Machine-learning estimates, not calculations

film of R-3m Bi(0001) on I41md NbP(101) by ML-estimated r2SCAN+rVV10 → work of separation 1.07 J/m²
film of Fm-3m Ag(100) on P63/mmc Tc(0001) by ML-estimated r2SCAN+rVV10 → work of separation 2.99 J/m²
Pm-3m SrHg(100) on Pm-3m NiAl(110) by ML-estimated r2SCAN+rVV10 → work of separation 1.9 J/m²
film of Pnma MoGe2(101) on I-42m Cu2ZnGeSe4(103) by ML-estimated r2SCAN+rVV10 (remark: this method failed a lab check: work of separation) → work of separation 1.32 J/m²
film of Pm-3m Fe4N(100) on P6/mmm YB2(11-20) by ML-estimated r2SCAN+rVV10 → work of separation 3.86 J/m²
film of I4/mcm Ni2B(211) on Pm-3n Mo3Ga(110) by ML-estimated r2SCAN+rVV10 → work of separation 4.74 J/m²
Fm-3m Co2MnSn(110) on Pnma PtSi(101) by ML-estimated r2SCAN+rVV10 → work of separation 3.06 J/m²
film of I4/mmm Pt2Si(112) on Pnma BaCO3(001) by ML-estimated r2SCAN+rVV10 (remark: this method failed a lab check: work of separation) → work of separation 0.48 J/m²
film of P-4m2 InGaSb2(100) [zincblende (110)] on F-43m HfPdSn(100) by ML-estimated r2SCAN+rVV10 → work of separation 1.56 J/m²
film of Fm-3m Cs2TeBr6(100) on P4/nmm WO3(001) by ML-estimated r2SCAN+rVV10 → work of separation 0.2 J/m²
P-3m1 ZrTe2(0001) on Pm-3n V3Ge(111) by ML-estimated r2SCAN+rVV10 → work of separation 2.24 J/m²
I4/mmm TiGa3(101) on Fd-3m LuRh2(111) by ML-estimated r2SCAN+rVV10 → work of separation 3.99 J/m²
film of Cmcm TiSi2(010) on Pna21 ZnSiN2(010) by ML-estimated r2SCAN+rVV10 (remark: this method failed a lab check: work of separation) → work of separation 3.2 J/m²
Cmc21 ZrGeTe4(010) on I-42d ZnSiAs2(110) by ML-estimated r2SCAN+rVV10 → work of separation 0.34 J/m²
film of Fm-3m Ir(110) on Pnma Co2Si(101) by ML-estimated r2SCAN+rVV10 → work of separation 5.74 J/m²
film of Pbcn V2C(010) on Fm-3m NiO(100) by ML-estimated r2SCAN+rVV10 (remark: this method failed a lab check: work of separation) → work of separation 1.74 J/m²
film of P4/mmm FePt(100) on Fm-3m BaSe(100) by ML-estimated r2SCAN+rVV10 (remark: this method failed a lab check: work of separation) → work of separation 1.16 J/m²
film of P43212 Cu2S(100) on F-43m LiZnP(110) by ML-estimated r2SCAN+rVV10 → work of separation 0.83 J/m²
film of P-62m Pd2Si(0001) on P63/mmc La(0001) by ML-estimated r2SCAN+rVV10 → work of separation 3.19 J/m²
film of Pnma HfSi(110) on P-421c Pd4S(001) by ML-estimated r2SCAN+rVV10 → work of separation 4.06 J/m²
film of Fm-3m Fe3Si(111) on Pm-3m TiIr3(111) by ML-estimated r2SCAN+rVV10 → work of separation 4.67 J/m²
I4/mcm Ir3Si(001) on I41/a CaWO4(001) by ML-estimated r2SCAN+rVV10 (remark: this method failed a lab check: work of separation) → work of separation 1.11 J/m²
film of Pnma Ba3GeO(010) on R-3c PrAlO3(01-12) by ML-estimated r2SCAN+rVV10 → work of separation 2.27 J/m²
interface between Cu3Au(111) and Sc2Si2O7(110) (thortveitite structure) by ML-estimated r2SCAN+rVV10 (remark: this method failed a lab check: a work of adhesion's change between two substrates) → work of separation 0.79 J/m²
Ni(001) on MgAl2O4(001) (spinel structure) by ML-estimated r2SCAN+rVV10 (remark: this method failed a lab check: a work of adhesion's change between two substrates) → work of separation 1.2 J/m²
film of P-6m2 NbN(10-10) on Pm-3m VRh3(100) by ML-estimated r2SCAN+rVV10 → work of separation 3.82 J/m²
film of P4/mbm Mo3B2(110) on P42/mnm TiO2(100) by ML-estimated r2SCAN+rVV10 (remark: this method failed a lab check: work of separation) → work of separation 2.28 J/m²
P63/mmc PtSb(10-11) on Fm-3m KBr(100) by ML-estimated r2SCAN+rVV10 (remark: this method failed a lab check: work of separation) → work of separation 0.42 J/m²
P63/mmc Nb2GaC(10-10) on R-3m BaSiF6(11-20) by ML-estimated r2SCAN+rVV10 (remark: this method failed a lab check: work of separation) → work of separation 0.34 J/m²
film of Pm-3m ThTe(100) on P4/nmm WO3(001) by ML-estimated r2SCAN+rVV10 (remark: this method failed a lab check: work of separation) → work of separation 3.94 J/m²
film of Pm-3n V3Ge(111) on P-3m1 MgBe2N2(0001) by ML-estimated r2SCAN+rVV10 (remark: this method failed a lab check: work of separation) → work of separation 1.79 J/m²
film of I-4 Cu2ZnGeTe4(001) on Pnma SrZrO3(010) by ML-estimated r2SCAN+rVV10 → work of separation 1.14 J/m²